Machine-learning estimates, not calculations

According to estimated r2SCAN+rVV10, boron arsenide (111)A on top of SrZn2P2(0001) has an ideal work of separation of 0.62 J m⁻². According to estimated r2SCAN+rVV10, RbHoO2(10-14) on top of neodymium oxysulfide (0001) has an ideal work of separation of 1.04 J m⁻². At the estimated r2SCAN+rVV10 level, dimolybdenum nitride (001) on top of molybdenum digermanide (001) shows an ideal work of separation of 3.34 J m⁻². At the estimated r2SCAN+rVV10 level, erbium antimonide (100) on top of vanadium nitride (100) shows an ideal work of separation of 1.22 J m⁻². According to estimated r2SCAN+rVV10, Pm-3m BaSnO3(110) on Pm-3m PbTiO3(110) has an ideal work of separation of 3.04 J m⁻². According to estimated r2SCAN+rVV10, copper(110) on top of lead fluorobromide (001) (remark: this method failed a lab check: work of separation) has an ideal work of separation of 0.5 J m⁻². At the estimated r2SCAN+rVV10 level, gallium(001) on top of hafnium monosilicide (001) shows an ideal work of separation of 2.03 J m⁻². According to estimated r2SCAN+rVV10, iridium(110) on top of niobium tetratelluride (100) has an ideal work of separation of 2.13 J m⁻². At the estimated r2SCAN+rVV10 level, Pm-3m SmRh(110) on I4/mcm Fe2B(001) shows an ideal work of separation of 3.59 J m⁻². At the estimated r2SCAN+rVV10 level, strontium peroxide (001) on top of Ba2NF(10-14) shows an ideal work of separation of 0.68 J m⁻². At the estimated r2SCAN+rVV10 level, Sr(111) on BN(0001) (layered boron nitride structure) (remark: this method failed its lab check) shows an ideal work of separation of 0.26 J m⁻². According to estimated r2SCAN+rVV10, InGaP2(100) [zincblende (110)] on top of antimony selenide (101) has an ideal work of separation of 0.66 J m⁻². At the estimated r2SCAN+rVV10 level, dysprosium dihydride (110) on top of dinickel germanide (100) shows an ideal work of separation of 2.21 J m⁻². According to estimated r2SCAN+rVV10, Zr9S2(001) on top of titanium monoselenide (10-10) has an ideal work of separation of 2.38 J m⁻². At the estimated r2SCAN+rVV10 level, I41md NbAs(103) on Fm-3m CdF2(111) (remark: this method failed a lab check: work of separation) shows an ideal work of separation of 0.98 J m⁻². According to estimated r2SCAN+rVV10, neodymium oxychloride (001) on top of sodium bismuthate (0001) has an ideal work of separation of 0.27 J m⁻². At the estimated r2SCAN+rVV10 level, R-3m KErS2(10-14) on R-3m RbSmS2(10-14) shows an ideal work of separation of 1.04 J m⁻². According to estimated r2SCAN+rVV10, gallium phosphide (110) on top of InGaSb2(100) [zincblende (110)] has an ideal work of separation of 0.72 J m⁻². According to estimated r2SCAN+rVV10, MgAu(111) on top of Co2MnAl(110) has an ideal work of separation of 2.46 J m⁻². At the estimated r2SCAN+rVV10 level, titanium(10-11) on top of scandium monosulfide (100) shows an ideal work of separation of 2.12 J m⁻². According to estimated r2SCAN+rVV10, HfIr3(111) on top of lead chlorofluoride (001) (remark: this method failed a lab check: work of separation) has an ideal work of separation of 1.04 J m⁻². According to estimated r2SCAN+rVV10, ditantalum nitride (11-2-1) on top of palladium monotelluride (0001) has an ideal work of separation of 3.07 J m⁻². At the estimated r2SCAN+rVV10 level, I4/mcm Mo2B(001) on Im-3m Ir3Ge7(100) shows an ideal work of separation of 3.6 J m⁻². At the estimated r2SCAN+rVV10 level, niobium arsenide (103) on top of platinum silicide (101) shows an ideal work of separation of 2.26 J m⁻². According to estimated r2SCAN+rVV10, chromium dioxide (100) on top of nickel(111) has an ideal work of separation of 1.79 J m⁻². According to estimated r2SCAN+rVV10, Sr4P2O(101) on top of barium trisulfide (100) has an ideal work of separation of 0.92 J m⁻². At the estimated r2SCAN+rVV10 level, Pm-3m ScPt3(100) on F-43m ScAuSn(100) (remark: this method failed a lab check: work of separation) shows an ideal work of separation of 3.25 J m⁻². According to estimated r2SCAN+rVV10, P6/mmm LaGa2(10-12) on Pm-3m YB6(110) has an ideal work of separation of 2.69 J m⁻². At the estimated r2SCAN+rVV10 level, Pmmn Cu3Sn(001) on P-3m1 La2O2Se(0001) (remark: this method failed a lab check: work of separation) shows an ideal work of separation of 0.62 J m⁻². At the estimated r2SCAN+rVV10 level, platinum(II) sulfide (100) on top of neodymium oxyselenide (0001) shows an ideal work of separation of 1.23 J m⁻². At the estimated r2SCAN+rVV10 level, TiGa3(101) on top of hafnium silicate (110) (remark: this method failed a lab check: work of separation) shows an ideal work of separation of 1.04 J m⁻². According to estimated r2SCAN+rVV10, P42/mnm IrO2(100) on P31c Si3N4(10-10) (remark: this method failed a lab check: work of separation) has an ideal work of separation of 4.26 J m⁻².